Task: estimate the ML-r²SCAN+rVV10 with HSE06 band edges result for cubic Lu2O3(110) on a cubic Cs2PtCl6(110) substrate.
Answer: E_v(Lu2O3) - E_v(Cs2PtCl6) 1.45 eV

Q: What does ML-r2SCAN meta-GGA give for Cu6GaSi in P-6m2?
A: The G is 55 GPa.

Task: estimate the ML-HSE06 hybrid DFT result for orthorhombic PdIn2Se4 in Pbam.
Answer: predicted energy gap 0.99 eV

Task: estimate the ML-HSE06 with spin–orbit coupling result for the Al0.125Ga0.875As0.75Sb0.25–Ge heterointerface, pseudomorphic on InAs(110) (remark: this method failed a lab check).
Answer: E_v(Al0.125Ga0.875As0.75Sb0.25) - E_v(Ge) -0.38 eV

Q: What does an ML model of a dielectric-dependent hybrid with spin–orbit coupling give for BaZr0.75Sn0.25O3/PbZr0.5Ti0.5O3 on BaSnO3(001) (remark: this method failed a lab check)?
A: The E_v(BaZr0.75Sn0.25O3) - E_v(PbZr0.5Ti0.5O3) is -1.25 eV.

Task: estimate the ML-r²SCAN+rVV10 result for the Ag(110)/1L ZrNCl contact.
Answer: work per unit area to rigidly separate the interface 0.47 J m-2

Q: What does ML-r²SCAN+U give for FeOs11O12 in I4/mmm?
A: The bulk modulus B_0 is 264 GPa.

Task: estimate the ML-r2SCAN meta-GGA result for monoclinic C14H15N3O(001) surface in P21.
Answer: valence band maximum below the vacuum level 5.23 eV

Task: estimate the ML-r2SCAN meta-GGA result for crystalline Ir3WC4 on amorphous ZrO2 (remark: a learned potential made the glass).
Answer: unrelaxed W_ad 1.80 J m-2

Task: estimate the ML-r²SCANh result for orthorhombic NaHgPO4 in Cmcm (remark: without LO-TO splitting).
Answer: maximum zone-center phonon frequency (no LO-TO splitting) 1098 1/cm

Q: What does ML-r²SCAN+rVV10 give for Pm-3m NiAl(110) on F-43m InP(110) (remark: this method failed a lab check)?
A: The W_sep is 1.51 J m-2.

Q: What does an ML model of a dielectric-dependent hybrid with spin–orbit coupling give for the YAlO3–AgTaxNb1−xO3 (x = 0.25) heterointerface, pseudomorphic on SrTiO3(001) (remark: this method failed a lab check)?
A: The E_v(YAlO3) - E_v(AgTa0.25Nb0.75O3) is -1.06 eV.

Task: estimate the ML-r²SCAN+rVV10 result for amorphous S-Si-Ag-Hf (16 at.% Si, 13 at.% Ag and 11 at.% Hf, balance S) (remark: a learned potential made the glass).
Answer: mass per unit volume 4.31 g/cm^3

Task: estimate the ML-r2SCAN meta-GGA result for a W/α-Ga2O3(11-20) stack.
Answer: interface energy E_int -0.22 J m-2

Q: What does ML-r²SCAN, quasi-harmonic to first order give for tetragonal Ge2SiTe4 in I-42d?
A: The r²SCAN orientation-averaged coefficient of linear thermal expansion at 300 K is 15.4 ×10⁻⁶ K⁻¹.

Task: estimate the ML-r2SCAN meta-GGA result for hexagonal Lu5Bi3(0001) surface in P63/mcm.
Answer: E_vac − E_F 2.87 eV